{"formula": "orthorhombic Sr3TeO4Br2", "sg": "#38", "xc": "ML-r2SCAN with spin–orbit coupling", "conduction spin splitting [meV]": 14.2}